# Output of a DFT surrogate (not first-principles results)

crystal	space group	theory	elastic constant (C13) [GPa]
Y3Ta12Co3Ni4	P3m1	ML-r2SCAN	112
Mn17Si2Ge4	P21/m	ML-r2SCAN	36